Estimated by a model fitted to DFT

LiCoO2(10-14)/cubic ZnS(100) / surrogate r2SCAN+rVV10 / work of interfacial separation: 0.98 J m⁻²